At the ML-r2SCAN+rVV10 level, the neutral point defect v<sub>Te</sub> in VGe<sub>2</sub>Te<sub>3</sub> (Immm, #71) (under tellurium-rich conditions) shows a formation enthalpy of 2.1 eV.
According to ML-r²SCAN, the neutral point defect v<sub>Ga</sub> in VIn<sub>2</sub>GaSi<sub>3</sub>Pd<sub>10</sub> (R-3m, #166) (under gallium-rich conditions) has a formation enthalpy of 2.1 eV.
At the ML-r2SCAN+rVV10 level, a neutral selenium-site vacancy (V_Se) in NaLiHgSe2 (C2/m) (Se-rich chemical potentials) shows a formation enthalpy of 1.4 eV.
At the ML-r²SCAN level, the neutral point defect V<sub>O</sub> in BiAsO<sub>3</sub> (P2/c, #13) (under oxygen-rich conditions) shows a formation enthalpy of 3.2 eV.
At the ML-r²SCAN level, the neutral point defect V<sub>O</sub> in YTiTaO<sub>6</sub> (C2/m, #12) (under oxygen-rich conditions) shows a formation enthalpy of 6.1 eV.
At the ML-r²SCAN level, the neutral point defect V<sub>Zr</sub> in HfZr<sub>3</sub>O<sub>8</sub> (P1, #1) (under zirconium-rich conditions) shows a formation enthalpy of 15.5 eV.
At the ML-r2SCAN+rVV10 level, the neutral point defect V<sub>Cu</sub> in Pt<sub>4</sub>Cu<sub>3</sub> (R-3m, #166) (under copper-rich conditions) shows a formation enthalpy of 1.2 eV.
According to ML-PBEsol, a neutral Ag vacancy in LaMg5Ga3Ag6Sn6 (P4/mmm) (Ag-rich) has a formation enthalpy of 0.2 eV.